Estimated by a model fitted to DFT

- α-Ga(100) on hexagonal CdSe(0001)A: ML-predicted r²SCAN+rVV10 (remark: this method failed a lab check: work of separation) work of separation (WoS) 0.81 J m-2
- α-V3S(110) on rutile IrO2(100): ML-predicted r²SCAN+rVV10 work of separation (WoS) 4.01 J m-2
- cubic Ir(111) on rhombohedral ZrCl2(0001): ML-predicted r²SCAN+rVV10 (remark: this method failed a lab check: work of separation) work of separation (WoS) 0.4 J m-2
- P-1 Nb2Se9(010) on Pnma MoO3(100): ML-predicted r²SCAN+rVV10 work of separation (WoS) 0.29 J m-2
- R-3m RbDyS2(0001) on Cmc21 K2S3(110): ML-predicted r²SCAN+rVV10 work of separation (WoS) 0.51 J m-2
- rhombohedral Ni3C(10-14) on rock-salt NaI(100): ML-predicted r²SCAN+rVV10 (remark: this method failed a lab check: work of separation) work of separation (WoS) 0.94 J m-2
- CsCl-type NdCd(110) on tetragonal FePd(001): ML-predicted r²SCAN+rVV10 work of separation (WoS) 2.98 J m-2
- fcc Pt(111) on fcc Pb(111): ML-predicted r²SCAN+rVV10 work of separation (WoS) 2.97 J m-2
- bcc Ta(110) on monoclinic Ni3Sn4(20-1): ML-predicted r²SCAN+rVV10 work of separation (WoS) 3.32 J m-2
- cubic TbHg(111) on orthorhombic BiTi8O7(010): ML-predicted r²SCAN+rVV10 work of separation (WoS) 2.05 J m-2
- film of Rh(001) on TaN(001) (rock salt structure): ML-predicted r²SCAN+rVV10 (remark: this method has passed no lab check, and failed one on pairs that react) interfacial cleavage energy 4.42 J m-2
- C15 NdMg2(111) on hexagonal VB2(10-11): ML-predicted r²SCAN+rVV10 work of separation (WoS) 2.79 J m-2
- cubic TiRu(111) on C40 TaGe2(0001): ML-predicted r²SCAN+rVV10 work of separation (WoS) 4.3 J m-2
- rock-salt HgPo(110) on cubic InAs(110): ML-predicted r²SCAN+rVV10 (remark: this method failed a lab check: work of separation) work of separation (WoS) 0.97 J m-2
- monoclinic Ga4GeO8(001) on cubic BaZrO3(110): ML-predicted r²SCAN+rVV10 work of separation (WoS) 1.46 J m-2
- Pm-3m ScAl3(110) on P63/mmc Ti3Al(20-21): ML-predicted r²SCAN+rVV10 work of separation (WoS) 3.06 J m-2